Estimated by a model fitted to DFT

ML-r²SCAN+rVV10 run on ZrRh3 (110) (Pm-3m)/MoN (10-10) (P63mc) interface finished: separation work = 3.8 J m-2
ML-r²SCAN+rVV10 run on Sn (100) on top of TaSi2 (11−21) (remark: this method has passed no lab check, and failed one on pairs that react) finished: ideal work of separation (W_sep) = 1.7 J m-2
ML-r²SCAN+rVV10 run on Fm-3m Pb(111) on F-43m ZnTe(110) (remark: this method failed a lab check: work of separation) finished: separation work = 0.4 J m-2
ML-r²SCAN+rVV10 run on InTe (111) (Fm-3m)/Ta2GaC (0001) (P63/mmc) interface finished: separation work = 2.5 J m-2
ML-r²SCAN+rVV10 run on Fm-3m ScAs(100) on Fm-3m Pt(110) finished: separation work = 3 J m-2
ML-r²SCAN+rVV10 run on NbIr3 (110) (Pm-3m)/Sb2S3 (100) (Pnma) interface (remark: this method failed a lab check: work of separation) finished: separation work = 2.6 J m-2
ML-r²SCAN+rVV10 run on LaH2 (111) (Fm-3m)/NaLuS2 (0001) (R-3m) interface (remark: this method failed a lab check: work of separation) finished: separation work = 0.5 J m-2
ML-r²SCAN+rVV10 run on ZnTe (111)B (F-43m)/SrIn2P2 (0001) (P63/mmc) interface finished: separation work = 1 J m-2
ML-r²SCAN+rVV10 run on P4/mbm Hf3Si2(100) on Pm-3m HfRu(110) finished: separation work = 3.7 J m-2
ML-r²SCAN+rVV10 run on Ag (110) (Fm-3m)/Y5Ge3 (0001) (P63/mcm) interface finished: separation work = 2.4 J m-2
ML-r²SCAN+rVV10 run on ScPt3 (111) (Pm-3m)/Cs2O (0001) (R-3m) interface (remark: this method failed a lab check: work of separation) finished: separation work = 0.7 J m-2
ML-r²SCAN+rVV10 run on YZn (110) (Pm-3m)/ScPd3 (110) (Pm-3m) interface finished: separation work = 3.7 J m-2